Surrogate-model predictions

monoclinic HfO2 in P21/c, Mn on Hf's site next to interstitial O; ML-HSE06 (remark: shallow levels aren't counted); transition level (4−/5−) above Ev 5.39 eV
zinc-blende ZnSe, C-on-Zn substitution paired with a vacant Se site (C_{Zn}–Va_{Se}); surrogate HSE06 (remark: shallow levels aren't counted); transition level (2+/0) above Ev 1.29 eV
HfSiO4 in I41/amd, Ta on Si's site next to a vacancy of O; estimated HSE06 (remark: shallow levels aren't counted); acceptor level (0/−) above Ev 5.3 eV
cubic diamond (carbon), substitutional N impurity paired with a substitutional O impurity (N_{C}–O_{C}); surrogate HSE06 (remark: shallow levels aren't counted); acceptor level (0/−) above Ev 3.42 eV
zinc-blende indium phosphide, Li-on-In substitution paired with a vacant P site (Li_{In}–Va_{P}); ML-estimated HSE06 (remark: shallow levels aren't counted); transition level (+/−) above Ev 0.77 eV
wurtzite gallium nitride in P63mc, F-on-N substitution paired with a Mo-on-Ga substitution (F_{N}–Mo_{Ga}); surrogate HSE06 (remark: shallow levels aren't counted); double donor level (2+/+) above Ev 2.37 eV
HfZrO4 in Pc, Fe on Hf's site next to Na on Zr's site, an ordered alloy; ML-HSE06 (remark: shallow levels aren't counted); donor level (+/0) above Ev 0.67 eV
diamond-cubic Ge in Fd-3m, As on Ge's site next to Sr on Ge's site; ML-HSE06 (remark: shallow levels aren't counted); donor level (+/0) above Ev 0.18 eV
anatase TiO2 in I41/amd, B on Ti's site next to interstitial Cu; ML-estimated HSE06 (remark: shallow levels aren't counted); double donor level (2+/+) above Ev 0.85 eV
α-quartz silica, N-on-O substitution paired with a vacant Si site (N_{O}–Va_{Si}); ML-predicted HSE06 (remark: shallow levels aren't counted); transition level (−/3−) above Ev 5.39 eV
alpha-aluminum oxide in R-3c, Ti-on-Al substitution paired with Mn in an interstitial position (Ti_{Al}–Mn_{i}); estimated HSE06 (remark: shallow levels aren't counted); acceptor level (0/−) above Ev 6.28 eV
monoclinic InGaZnO4 (IGZO) in P2/m, F in an interstitial position paired with vanadium in an interstitial position, atomically ordered alloy; estimated HSE06 (remark: shallow levels aren't counted); donor level (+/0) above Ev 2.82 eV
cubic CaF2 (calcium fluoride) in Fm-3m, C-on-Ca substitution paired with a Na-on-Ca substitution (C_{Ca}–Na_{Ca}); estimated HSE06 (remark: shallow levels aren't counted); transition level (+/−) above Ev 5.47 eV
zinc-blende SiGe in F-43m, O on Si's site next to Pt on Ge's site, an ordered alloy; ML-predicted HSE06 (remark: shallow levels aren't counted); double donor level (2+/+) above Ev 0.04 eV
molybdenite (molybdenum disulphide) in P63/mmc, Li-on-Mo substitution paired with a Nb-on-Mo substitution (Li_{Mo}–Nb_{Mo}); ML-HSE06 (remark: shallow levels aren't counted); acceptor level (0/−) above Ev 0.2 eV
bixbyite indium(III) oxide in Ia-3, Al-on-In substitution paired with a Be-on-In substitution (Al_{In}–Be_{In}); ML-estimated HSE06 (remark: shallow levels aren't counted); double donor level (2+/+) above Ev 0.49 eV
4H-silicon carbide in P63mc, Al-on-Si substitution paired with a Cl-on-C substitution (Al_{Si}–Cl_{C}); surrogate HSE06 (remark: shallow levels aren't counted); double acceptor level (−/2−) above Ev 3.14 eV
sinoite (disilicon dinitride oxide), Hf-on-Si substitution paired with a Te-on-N substitution (Hf_{Si}–Te_{N}); ML-predicted HSE06 (remark: shallow levels aren't counted); triple donor level (3+/2+) above Ev 0.15 eV
wurtzite ZnO in P63mc, Sn on Zn's site next to interstitial Be; estimated HSE06 (remark: shallow levels aren't counted); transition level (4+/2+) above Ev 1.51 eV
rhombohedral LaAlO3 in R-3c, interstitial Fe next to interstitial Fe; ML-predicted HSE06 (remark: shallow levels aren't counted); double donor level (2+/+) above Ev 3.79 eV
zinc-blende GaAs in F-43m, Hf on Ga's site next to a vacancy of Ga; ML-HSE06 (remark: shallow levels aren't counted); acceptor level (0/−) above Ev 0.21 eV
fluorite cerium dioxide, As-on-O substitution paired with a Se-on-O substitution (As_{O}–Se_{O}); ML-estimated HSE06 (remark: shallow levels aren't counted); transition level (8+/7+) above Ev 0.05 eV
ZrSiO4 in I41/amd, N on O's site next to interstitial Co; ML-estimated HSE06 (remark: shallow levels aren't counted); transition level (6+/4+) above Ev 0.33 eV
hexagonal germania, Hf-on-Ge substitution paired with a Sb-on-Ge substitution (Hf_{Ge}–Sb_{Ge}); ML-predicted HSE06 (remark: shallow levels aren't counted); donor level (+/0) above Ev 4.55 eV